| crystal | symmetry | case | functional | remark | result |
|---|---|---|---|---|---|
| MnZnFeSnO6 | P1 | - | ML-r²SCAN+U | without LO-TO splitting | highest-frequency Γ mode without LO–TO splitting 693 1/cm |
| P2/c LuTaO4(010) contacted by I41md NbAs(001) | - | - | ML-r²SCAN+rVV10 with HSE06 band edges | this method failed a lab check | n-type Schottky barrier 1.14 eV |
| junction between Al0.0625Ga0.9375As0.1875Sb0.8125 and Al0.4375Ga0.5625As, pseudomorphic on GaAs(110) | - | - | ML-HSE06 with spin–orbit coupling | this method failed a lab check | CBO (Ga0.5625Al0.4375As − Al0.0625Ga0.9375As0.1875Sb0.8125) 0.36 eV |
| amorphous TeOxNy (O:N = 62:38) | - | - | ML-DFT (r2SCAN) | a learned potential made the glass | static relative permittivity 22.8 |
| CuPd(110) in contact with anti-rutile-structured Ti2N(111) | - | - | ML-r²SCAN+rVV10 | this method failed a lab check | ideal work of separation 3.32 J m⁻² |
| junction between In0.1875Al0.125Ga0.6875As and Ga0.875In0.125P, pseudomorphic on GaAs0.875P0.125(001) | - | - | ML-HSE06 with spin–orbit coupling | this method failed a lab check | CBO (In0.125Ga0.875P − In0.1875Al0.125Ga0.6875As) 0.20 eV |
| orthorhombic Cu2CdSiSe4 | Pmn21, no. 31 | Mg-on-Se substitution | ML-DD-RSH-CAM | further charges may be stable | donor level (0/+) above Ev 1.35 eV |
| CuZn(110) on GaN(11−20) (wurtzite structure) | - | - | ML-r²SCAN+rVV10 | this method failed a lab check | ideal work of separation 1.62 J m⁻² |
| amorphous SiZrAlBOxNy (Si:Zr:Al:B = 37:35:21:7, O:N = 76:24) | - | - | ML-r²SCAN+rVV10 | a learned potential made the glass | formation energy per atom (E_form) -2.71 eV/atom |
| trigonal bismuth magnesium indium bromide BiMgInBr6 | P-31c, no. 163 | - | ML-DFT (r2SCAN) | - | electronic contribution to the dielectric constant from r2SCAN 4.35 |
| orthorhombic SrCa2Ta4Nb2W6O24 | Pmc21, no. 26 | - | ML-r²SCAN+U | - | hole mass 2.91 m0 |
| monoclinic lanthanum tantalum oxide LaTa3O9 | P21, no. 4 | O-site vacancy, in the growth that favours it most | ML-r²SCAN with HSE06 band edges | further charges may be stable | ΔHf (EF = E_VBM + Eg/2) -2.23 eV |